Rough figures, taken from calculations and perturbed at random

According to approximate HSE06, the N_O-Si_Zr complex in monoclinic ZrO2 has a reaction energy gain for N_O(+2) + Si_Zr(0) → N_O–Si_Zr(+2) of 2.2 eV.

According to approximate HSE06, the H_i defect paired with the S_N substitutional defect at nearest-neighbour distance in α-GaN has a pair binding energy for a Fermi level at the conduction band's bottom of 0.74 eV.

According to approximate HSE06, B on C's site next to S on C's site in 4H-SiC has a binding energy with pair and constituents neutral of 2.96 eV.

According to approximate HSE06, the Al_Hf-F_O complex in HfZrO4 (Pc) (an ordered alloy) has a binding energy for Al_Hf(-1) + F_O(+1) → Al_Hf–F_O(0) of 1.21 eV.